Output of a DFT surrogate for possibly hypothetical materials (not calculations).

Crystal  Space group  Theory  Remark  Result
β-Al0.25In0.25Ga1.5O3/β-Al1.5In0.25Ga0.25O3 heterojunction (substrate: β-Al0.25Ga1.75O3(010))  -  an ML model of a dielectric-dependent hybrid with spin–orbit coupling  this method failed a lab check  hole barrier from the first layer into the second 0.22 eV
Sr3Ca3Si2O10  #186  ML-DFT-r2SCAN  -  shear modulus 56 GPa
Na3Cr3SiS8  #6  ML-DFT-r2SCAN  -  electronic permittivity 6.04
interface between crystalline CdNb and a-HfSiO4, interfacial oxygen 2 nm⁻²  -  ML-DFT-r2SCAN  a learned potential made the glass; this method failed a lab check  effective work function 4.20 eV
VPt2 on a zinc oxide (000-1) substrate  -  ML-DFT-r2SCAN  -  interface energy 0.83 J/m²
Sn4As3 on InAlAs2(001)  -  ML-DFT-r2SCAN  -  interface energy 0.54 J/m²
amorphous Al40Ti36Mg24 oxide  -  ML-r2SCAN+rVV10  a learned potential made the glass  density 3.42 g/cm³
Y2Au on GaAs(110)  -  ML-r2SCAN with HSE06 band edges  this method failed a lab check  electron barrier 0.44 eV
amorphous Nb51Si29Al7Ni13  -  ML-DFT-r2SCAN  a learned potential made the glass; the modulus is about 15% above a fully relaxed glass's  Young's modulus 175 GPa
glassy W25Sn15Te22Se38  -  ML-DFT-r2SCAN  a learned potential made the glass  static dielectric constant 20.6
Pd4PtCu4 (101)  #139  ML-DFT-r2SCAN  -  work function 4.82 eV
Hg2WO4  C2/c  ML-GW (G0W0@r2SCAN)  -  estimated band gap 3.24 eV